ML-DFT (r2SCAN) predicts that Ba2AgN [R-3m] has an effective mass of electrons of 0.28 mₑ.
ML-BEEF-vdW, on RPBE's structures gives the CrRh7 (111) surface [Fm-3m] a BEEF-vdW sulfur adsorption energy E_ads of -2.26 eV.
ML-r²SCAN, quasi-harmonic to first order gives GaZn [P4/mmm] a mean linear thermal expansion coefficient at room temperature from r2SCAN of 25.9 10⁻⁶/K.
ML-r²SCAN+U gives Ge3MoO6 [P-31c] an enthalpy of formation of -1.63 eV atom⁻¹.
ML-DFT (r2SCAN) gives the Ti3Be2C4 (101) surface [C2/c] a specific surface energy of 1.75 J/m2.
an ML model of a dielectric-dependent hybrid with spin–orbit coupling predicts that the SrZrxSn1−xO3 (x = 0.25)–Ba0.5Ca0.5Hf0.75Ge0.25O3 heterointerface grown on BaZr0.75Sn0.25O3(001) (remark: this method failed a lab check) has a conduction band lineup (Ba0.5Ca0.5Hf0.75Ge0.25O3 measured from SrZr0.25Sn0.75O3) of 1.13 eV.
ML-hybrid DFT (HSE06) predicts that PdSe2O5 [C2/c] has an estimated VBM–CBM gap of 2.92 eV.
ML-hybrid DFT (HSE06) predicts that Rb2GaPuBr6 [P21/c] has an estimated VBM–CBM gap of 2.98 eV.